Rough figures, taken from calculations and perturbed at random.

Q: What is the approximate HSE06 metastable (3+/2+) thermodynamic transition level above the valence band edge for the V_O–Sb_Sn pair in rutile SnO₂ (P4₂/mnm)? A: 2.1 eV.
Based on approximate HSE06, the metastable (-/2-) thermodynamic transition level above the valence band edge for the Al_Hf–Al_Hf pair in monoclinic HfO₂ (P2₁/c) is estimated at 1.33 eV.
Here the metastable (+/0) thermodynamic transition level above the valence band edge for the Fᵢ–S_O pair in monoclinic HfO₂ (P2₁/c) (remark: S_O–F_i can rearrange into a lower defect) is given by approximate r2SCAN as about 2.34 eV.
The short answer is that the approximate r2SCAN metastable (2+/+) thermodynamic transition level above the valence band edge for the Hᵢ–F_O pair in hexagonal GeO₂ is 3.2 eV.
For the N_O–N_O pair in alpha-quartz GeO₂, the metastable acceptor ionization energy (0/-) expected from approximate r2SCAN is 3.17 eV.
Method: approximate r2SCAN; property: metastable (3+/2+) thermodynamic transition level above the valence band edge; structure: the C_O–Al_Ga pair in β-Ga₂O₃ (remark: Al_Ga–C_O(+2) has rearranged away from the named sites; the host may rearrange around Al_Ga–C_O(+2)); value: 1.17 eV.
Modelling the Oᵢ–Oᵢ pair in beta-Ga₂O₃ with approximate PBE0, one finds that the metastable (2+/+) thermodynamic transition level above the valence band edge is about 1.68 eV.
The entry for a vacancy of O next to interstitial H in α-quartz GeO2 (P3121) records the approximate r2SCAN metastable (2+/+) thermodynamic transition level above the valence band edge as about 0.61 eV.
Note that the approximate r2SCAN metastable (4+/3+) thermodynamic transition level above the valence band edge for N on O's site next to interstitial Cu in α-Al2O3 (R-3c) is about -0.66 eV.
If you need the metastable (-/2-) thermodynamic transition level above the valence band edge for the Hᵢ–F_O pair in θ-Al₂O₃ (C2/m), approximate r2SCAN gives 5.3 eV.
As for the Cuᵢ–N_O pair in monoclinic HfO₂, the metastable (4+/3+) thermodynamic transition level above the valence band edge with approximate HSE06 comes out at about 1.7 eV.
The approximate HSE06 prediction for the metastable (2-/3-) thermodynamic transition level above the valence band edge of the Sr_Hf–N_O pair in monoclinic HfO₂ is about 2.9 eV.
